These calculated values have been blurred a little, so none is exact.

For the vacancy formation energy E_f of Ta migration by the vacancy mechanism in Rh (Fm-3m, fcc, on Rh's site, paired with a vacancy of Rh), approximate r²SCAN yields 1.97 eV.
If you need the Em (3D) for O-vacancy-assisted migration of O-site F in hafnium(IV) silicate (I4_1/amd, zircon-type, triply positive) (remark: The guest and the vacancy have formal charges of one sign, so they may repel, and be kept together only by the definition; The r2SCAN search in 324 sites also met a path whose top is at only about 1.7 eV), approximate r²SCAN gives about 2.6 eV.
With exchange and correlation described by approximate r²SCAN, the ΔE_seg (In0.5Ga0.5P bulk → interface) for Ge in place of Al, Ga or In at the interface of In0.5Al0.5P on In0.5Ga0.5P(001) (1.55×10¹⁴ per cm²) is about 0.05 eV.
For the C_O-V_O complex in ordered Hf0.5Zr0.5O2 (Pc, modeled as an ordered alloy), approximate HSE gives the metastable (3+/4+) transition level below the conduction band as 3.0 eV.
The conduction band lineup (BeS measured from GeTe) for a film of BeS(110) on rhombohedral GeTe(11-20), according to approximate r2SCAN+rVV10 with HSE06 band edges, is about 0.87 eV.
Note that the approximate r2SCAN with HSE06 band edges p-type Schottky barrier for the interface between Cd3Bi and HfO2 (remark: a learned potential made the glass; doubtful) is 4.6 eV.
The valence band lineup (InAs measured from GaAs0.1875Sb0.8125) that approximate HSE06 + spin-orbit coupling assigns to the InAs/GaSb0.8125As0.1875 heterojunction (substrate: InAs(001)) is -0.41 eV.
With approximate r²SCAN, the most negative segregation energy for rhenium in tantalum at 700 K is 0.14 eV.
Within approximate HSE06 + spin-orbit coupling, the segregation energy ΔE_seg vs. bulk for substitutional Ga on Si site 13 (6 Ti and 1 Si neighbors) in the film of the amorphous Ti0.50Si0.50/Si contact (sample 8) comes to about -0.9 eV.
Entry for the V_Ga-H_i complex in zinc-blende gallium monophosphide: approximate HSE (1-/0) acceptor level above the valence band = 0.7 eV.
Density functional theory with approximate HSE puts the pairing energy (positive if bound) for neutral defects for the Ca_Ga-Ge_Ga complex in hexagonal gallium mononitride at about 3.11 eV.
The approximate HSE06 + spin-orbit coupling value of the change in electron Schottky barrier height for the Al impurity occupying Si site 1 in layer 2 of an amorphous Ti0.50(Si,Ge)0.50 contact to Si0.5Ge0.5 (2 Ge and 2 Si neighbors, wide sample 7) is about 0.2 eV.
For Li migration by the interstitial mechanism in HfZrO4 (Pc, ordered ferroelectric, charge +1), the upper bound to the energy barrier for 2D migration in the (0 1 0) plane at the approximate r²SCAN level of theory is 1.7 eV.
